Machine-learning estimates, not calculations

When a single Ga atom replacing Al and La occupying one Al site on neighbouring sites in corundum (Al2O3) is calculated with ML-predicted HSE06 (remark: shallow levels aren't counted), the transition level below conduction band (0/-2) is 0.79 eV.